Output of a DFT surrogate for materials that may not exist.

1. CaYZrSn3Au (P4mm): ML-r2SCAN+rVV10 mean linear thermal expansion at 300 K 12.8 ppm/K
2. Tl2Te3 (R-3m): ML-r2SCAN+rVV10 mean linear thermal expansion at 300 K 20.7 ppm/K
3. MnMgGa intermetallic (P3m1): ML-r2SCAN, quasi-harmonic to first order mean linear thermal expansion at 300 K by r2SCAN 20.9 10⁻⁶/K
4. BeMoN$_2$ (beryllium molybdenum nitride) (R3m): ML-r2SCAN, quasi-harmonic to first order mean linear thermal expansion at 300 K by r2SCAN 5.0 10⁻⁶/K
5. cadmium germanium arsenide (I-42d): ML-r²SCAN mean linear thermal expansion at 300 K 6.5 ppm/K
6. NaTb$_4$Hf$_3$Nb$_6$N$_6$ (I4mm): ML-r²SCAN mean linear thermal expansion at 300 K 6.9 ppm/K
7. Zr$_3$Zn$_3$N (zirconium zinc nitride) (Fd-3m): ML-r²SCAN mean linear thermal expansion at 300 K 10.1 ppm/K
8. Np$_3$Se$_4$ (neptunium selenide) (I-43d): ML-r2SCAN+rVV10 mean linear thermal expansion at 300 K 14.3 ppm/K
9. LiTb$_4$In$_6$V$_6$ intermetallic (Im-3m): ML-r2SCAN, quasi-harmonic to first order mean linear thermal expansion at 300 K by r2SCAN 13.1 10⁻⁶/K
10. Sc3Al2B6Ru6C (Pmn21): ML-r2SCAN, quasi-harmonic to first order mean linear thermal expansion at 300 K by r2SCAN 6.5 10⁻⁶/K
11. CsMo$_3$O$_9$ (cesium molybdenum oxide) (P6/mmm): ML-r²SCAN mean linear thermal expansion at 300 K 7.7 ppm/K
12. SrPb3O4 (P-62c): ML-r2SCAN, quasi-harmonic to first order mean linear thermal expansion at 300 K by r2SCAN 15.0 10⁻⁶/K
13. neodymium tantalate (Pbca): ML-r2SCAN, quasi-harmonic to first order mean linear thermal expansion at 300 K by r2SCAN 7.5 10⁻⁶/K
14. C3H6N14O2 (P-1): ML-r2SCAN, quasi-harmonic to first order mean linear thermal expansion at 300 K by r2SCAN 22.9 10⁻⁶/K
15. Zn3CrMo7Ru3 (P63/mcm): ML-r²SCAN mean linear thermal expansion at 300 K 7.4 ppm/K
16. CoSn$_2$GePd$_6$ (P-6m2): ML-r2SCAN, quasi-harmonic to first order mean linear thermal expansion at 300 K by r2SCAN 14.1 10⁻⁶/K
17. zinc cyanamide (P-1): ML-r²SCAN mean linear thermal expansion at 300 K 7.7 ppm/K
18. magnesium scandium sulfide (Fd-3m): ML-r2SCAN, quasi-harmonic to first order mean linear thermal expansion at 300 K by r2SCAN 7.5 10⁻⁶/K
19. GaNi3 (Pm-3m): ML-r²SCAN mean linear thermal expansion at 300 K 12.1 ppm/K
20. Sr$_3$Si$_2$As$_4$ (R-3): ML-r²SCAN mean linear thermal expansion at 300 K 11.3 ppm/K
21. SrCa2Al4SiO11 (Pm): ML-r²SCAN mean linear thermal expansion at 300 K 8.0 ppm/K
22. VTi$_3$As$_4$ (vanadium titanium arsenide) (C2/m): ML-r2SCAN, quasi-harmonic to first order mean linear thermal expansion at 300 K by r2SCAN 10.2 10⁻⁶/K
23. PtBi (P4/nmm): ML-r2SCAN+rVV10 mean linear thermal expansion at 300 K 13.6 ppm/K
24. LaVOSe$_2$ (P2$_1$): ML-r²SCAN mean linear thermal expansion at 300 K 10.7 ppm/K
25. CuCd2GaSe2S2 (Amm2): ML-r²SCAN mean linear thermal expansion at 300 K 7.5 ppm/K
26. B2O3 (Pc): ML-r2SCAN, quasi-harmonic to first order mean linear thermal expansion at 300 K by r2SCAN 8.9 10⁻⁶/K
27. ZrReB$_2$ (zirconium rhenium boride) (Amm2): ML-r2SCAN, quasi-harmonic to first order mean linear thermal expansion at 300 K by r2SCAN 5.5 10⁻⁶/K
28. Ac$_3$N$_2$ (actinium nitride) (R-3m): ML-r2SCAN, quasi-harmonic to first order mean linear thermal expansion at 300 K by r2SCAN 9.8 10⁻⁶/K
29. Mn$_2$FeB$_4$ (manganese iron boride) (Pmmm): ML-r2SCAN, quasi-harmonic to first order mean linear thermal expansion at 300 K by r2SCAN 7.9 10⁻⁶/K
30. Zr$_5$Cr$_2$NiSe$_{12}$ (zirconium chromium nickel selenide) (C2/m): ML-r2SCAN+rVV10, quasi-harmonic to first order mean linear thermal expansion at 300 K by r2SCAN 13.5 10⁻⁶/K
31. Ba$_3$B$_2$ (barium boride) (P4/mbm): ML-r²SCAN mean linear thermal expansion at 300 K 18.2 ppm/K
32. yttrium orthovanadate (P2$_1$/c): ML-r²SCAN mean linear thermal expansion at 300 K 6.3 ppm/K